# Estimates from a network trained on simulations for materials that may not exist (not calculations)

With ML-r2SCAN+rVV10 with HSE06 band edges, we obtain for a nickel dopant on a cobalt site (Ni$_{\mathrm{Co}}$) in KCoS$_{2}$ (R$\bar{3}$m, rhombohedral) (remark: further charges may be stable) a transition level above valence band (0/-1) of 1.27 eV. With ML-r2SCAN with HSE06 band edges, we obtain for Ga on Ti's site in Al2TiO5 (Cmcm) (remark: further charges may be stable) a transition level above valence band (0/-1) of 1.29 eV. Calculations on Cl on O's site in TiZn2O4 (P42/mbc) with ML-r2SCAN with HSE06 band edges (remark: further charges may be stable) yield a transition level above valence band (0/-1) of 3.72 eV. Calculations on an aluminum dopant on a germanium site (Al$_{\mathrm{Ge}}$) in GeO$_{2}$ (P3$_{1}$21, trigonal) with ML-PBE0 (remark: further charges may be stable) yield a transition level above valence band (0/-1) of 2.09 eV. With ML-HSE06, we obtain for a boron dopant on a tin site (B$_{\mathrm{Sn}}$) in Al$_{4}$SnO$_{7}$ (Pmn2$_{1}$, orthorhombic) (remark: further charges may be stable) a transition level above valence band (0/-1) of 3.93 eV. Calculations on interstitial gallium (Ga$_{\mathrm{i}}$) in LaCuSe$_{2}$ (P2$_{1}$/c, monoclinic) with ML-r2SCAN with HSE06 band edges (remark: further charges may be stable) yield a transition level above valence band (0/-1) of 1.50 eV. Calculations on a nitrogen dopant on an oxygen site (N$_{\mathrm{O}}$) in ZrGeO$_{4}$ (I4$_{1}$/a, tetragonal) with ML-HSE06 (remark: further charges may be stable) yield a transition level above valence band (0/-1) of 2.38 eV. Calculations on the selenium vacancy (V$_{\mathrm{Se}}$) in Cs$_{2}$ZrSe$_{3}$ (Cmcm, orthorhombic) with ML-r2SCAN with HSE06 band edges (remark: further charges may be stable) yield a transition level above valence band (0/-1) of 2.48 eV. With ML-HSE06, we obtain for a titanium dopant on a zinc site (Ti$_{\mathrm{Zn}}$) in ZnAl$_{2}$Te$_{4}$ (I$\bar{4}$, tetragonal) (remark: further charges may be stable) a transition level above valence band (0/-1) of 2.19 eV. With ML-r2SCAN+rVV10 with HSE06 band edges, we obtain for an iron dopant on a tin site (Fe$_{\mathrm{Sn}}$) in SnS$_{2}$ (P$\bar{3}$m1, trigonal) (remark: further charges may be stable) a transition level above valence band (0/-1) of 1.53 eV. Calculations on the fluorine vacancy (V$_{\mathrm{F}}$) in MgF$_{2}$ (Fm$\bar{3}$m, cubic) with ML-PBE0 (remark: further charges may be stable) yield a transition level above valence band (0/-1) of 8.72 eV. Calculations on Li on Mg's site in MgSiN2 (Pna21) with ML-r2SCAN with HSE06 band edges (remark: further charges may be stable) yield a transition level above valence band (0/-1) of 1.06 eV. Calculations on the arsenic vacancy (V$_{\mathrm{As}}$) in AgHfSiAs$_{3}$ (Cm, monoclinic) with ML-r2SCAN with HSE06 band edges (remark: further charges may be stable) yield a transition level above valence band (0/-1) of 0.06 eV. Calculations on the sulfur vacancy (V$_{\mathrm{S}}$) in CsPt$_{2}$S$_{3}$ (R$\bar{3}$m, rhombohedral) with ML-HSE06 (remark: further charges may be stable) yield a transition level above valence band (0/-1) of 1.99 eV. With ML-r2SCAN with HSE06 band edges, we obtain for a terbium dopant on a tungsten site (Tb$_{\mathrm{W}}$) in Na$_{2}$W$_{2}$O$_{7}$ (P$\bar{1}$, triclinic) (remark: further charges may be stable; 4f levels left out) a transition level above valence band (0/-1) of 2.05 eV.